formula	symmetry	theory	resistivity ρ at 300 K [μΩ·cm]
Tb3Sn4As2Rh6	P21/c	ML-GGA-PBEsol	63
YScMg2Ag4	R-3m	ML-r²SCAN	21
Be7Fe8Co7Si8	Fd-3m	ML-GGA-PBEsol	68
YbIn2	P63/mmc	ML-r²SCAN	19
Al24 La9 Ni14 Rh2	P4_1, no. 76	ML-PBEsol + SOC	73
Al3 Ga2 H10 Ir10	I4/mmm, no. 139	ML-PBEsol + SOC	18
Ni3In2S2 shandite	-	ML-r²SCAN	31
B1 Co1 Nb1	Fmmm, no. 69	ML-GGA-PBEsol	48
Al1 Ru2 Sc1	P6_3/mmc, no. 194	ML-r²SCAN	64
Y4Ti3MnGe9	P42mc	ML-GGA-PBEsol	77
Ag1 Ni5 Si1	P4/mmm, no. 123	ML-PBEsol + SOC	11
Ni2 Pd1 Pt1 Zr1	I4/mmm, no. 139	ML-r²SCAN	13